These calculated values have been blurred a little, so none is exact

According to approximate HSE06, fluorine at an oxygen site beside a carbon atom occupying an aluminum site in α-Al2O3 (remark: C_Al–F_O(-4) can rearrange into a lower defect; C_Al–F_O(-4) has rearranged away from the named sites; C_Al–F_O(-4) may not be converged; C_Al–F_O can rearrange into a lower defect; the host may rearrange around C_Al(-3)) has a pair binding energy for a Fermi level at the conduction band's bottom of 5.55 eV.
According to approximate HSE06, a nearest-neighbor pair of tantalum on the hafnium site and a Ba_Hf substitution in monoclinic HfO2 has a binding energy (attraction positive) for Ba_Hf(-2) + Ta_Hf(-1) → Ba_Hf–Ta_Hf(-3) of -0.4 eV.